Surrogate-model predictions

When Ba2SnO4(001)/MgAl2O4(100) is calculated with ML-predicted r2SCAN+rVV10, the work of interfacial separation is 1.33 J/m².
When P21/c MoO2(010) on P-6m2 MoP(0001) is calculated with ML-predicted r2SCAN+rVV10, the work of interfacial separation is 3.64 J/m².
We ran ML-predicted r2SCAN+rVV10 on Fd-3m NdPt2(110) on P42/mnm MoO2(100) and found that its work of interfacial separation is 2.22 J/m².
When Al(111)/Li3P(0001) is calculated with ML-predicted r2SCAN+rVV10 (remark: this method failed a lab check: work of separation), the work of interfacial separation is 0.76 J/m².
When Bi2Ir2O7(100)/MoSi2(001) is calculated with ML-predicted r2SCAN+rVV10, the work of interfacial separation is 2.58 J/m².
We ran ML-predicted r2SCAN+rVV10 on In(101)/MgPSe3(0001) (remark: this method failed a lab check: work of separation) and found that its work of interfacial separation is 0.35 J/m².
We ran ML-predicted r2SCAN+rVV10 on Cu(111)/NbP(103) and found that its work of interfacial separation is 2.95 J/m².
When HfN(100)/Lu2Ti2O7(100) is calculated with ML-predicted r2SCAN+rVV10 (remark: this method failed a lab check: work of separation), the work of interfacial separation is 1.81 J/m².
When SrMg2N2(0001)/LaOS(111) is calculated with ML-predicted r2SCAN+rVV10, the work of interfacial separation is 1.07 J/m².
We ran ML-predicted r2SCAN+rVV10 on P-1 Bi4O7(010) on Pmn21 Cu2HgSiSe4(010) and found that its work of interfacial separation is 0.39 J/m².
When Ir(001) in contact with CuAl2-type Ta2Si(101) is calculated with ML-predicted r2SCAN+rVV10 (remark: this method has passed no lab check, and failed one on pairs that react), the work of separation (WoS) is 5.81 J/m².
We ran ML-predicted r2SCAN+rVV10 on Ti5Te4(110)/GaO2H(100) (remark: this method failed a lab check: work of separation) and found that its work of interfacial separation is 0.37 J/m².
When Si2N2O(110)/cubic ZrO2(110) is calculated with ML-predicted r2SCAN+rVV10, the work of interfacial separation is 2.33 J/m².
When Cr5B3(001)/CaZnF4(001) is calculated with ML-predicted r2SCAN+rVV10 (remark: this method failed a lab check: work of separation), the work of interfacial separation is 1.73 J/m².
When P63/mmc SrCuAs(0001) on Fddd RuGa2(010) is calculated with ML-predicted r2SCAN+rVV10, the work of interfacial separation is 1.34 J/m².
We ran ML-predicted r2SCAN+rVV10 on Cs2PtC2(11-20)/CaCrO4(110) and found that its work of interfacial separation is 0.69 J/m².
When Ti5Si3(10-10)/TiNiSn(110) is calculated with ML-predicted r2SCAN+rVV10 (remark: this method failed a lab check: work of separation), the work of interfacial separation is 3.77 J/m².
When Y3Ge5(011)/MgAl2O4(100) is calculated with ML-predicted r2SCAN+rVV10 (remark: this method failed a lab check: work of separation), the work of interfacial separation is 1.97 J/m².
When LaMg3(100)/NbAs(001) is calculated with ML-predicted r2SCAN+rVV10, the work of interfacial separation is 3.09 J/m².
When Ti2AlN(0001)/MnIr(112) is calculated with ML-predicted r2SCAN+rVV10, the work of interfacial separation is 4.87 J/m².
We ran ML-predicted r2SCAN+rVV10 on P63/mmc Tl(0001) on C2/m Zn2V2O7(110) (remark: this method failed a lab check: work of separation) and found that its work of interfacial separation is 0.55 J/m².
We ran ML-predicted r2SCAN+rVV10 on WC(10-10)/LiI(110) (remark: this method failed a lab check: work of separation) and found that its work of interfacial separation is 0.33 J/m².
When MgH2(110)/Ba3P4(010) is calculated with ML-predicted r2SCAN+rVV10, the work of interfacial separation is 0.57 J/m².
We ran ML-predicted r2SCAN+rVV10 on Im-3m Nb(100) on Pnnm CaBr2(110) (remark: this method failed a lab check: work of separation) and found that its work of interfacial separation is 0.61 J/m².
We ran ML-predicted r2SCAN+rVV10 on hexagonal YSi2(10-11)/Li3As(10-10) (remark: this method failed a lab check: work of separation) and found that its work of interfacial separation is 0.78 J/m².
We ran ML-predicted r2SCAN+rVV10 on CuZn(110) in contact with CrB-type YSi(111) (remark: this method has passed no lab check, and failed one on pairs that react) and found that its work of separation (WoS) is 2.11 J/m².
We ran ML-predicted r2SCAN+rVV10 on Ti2GaN(0001)/NdNbO4(22-1) (remark: this method failed a lab check: work of separation) and found that its work of interfacial separation is 2.65 J/m².
We ran ML-predicted r2SCAN+rVV10 on MnPd(001)/Ta2C(01-11) and found that its work of interfacial separation is 4.25 J/m².
When Fm-3m VN(100) on C2/m BiSe2(100) is calculated with ML-predicted r2SCAN+rVV10 (remark: this method failed a lab check: work of separation), the work of interfacial separation is 0.97 J/m².
When Cd(0001)/Ga2AsP(001) [zincblende (100)] is calculated with ML-predicted r2SCAN+rVV10 (remark: this method failed a lab check: work of separation), the work of interfacial separation is 1.09 J/m².
When CoGa(110)/SrPd5(10-10) is calculated with ML-predicted r2SCAN+rVV10, the work of interfacial separation is 3.3 J/m².
When ZrRh3(111)/InSb(111)A is calculated with ML-predicted r2SCAN+rVV10 (remark: this method failed a lab check: work of separation), the work of interfacial separation is 2.58 J/m².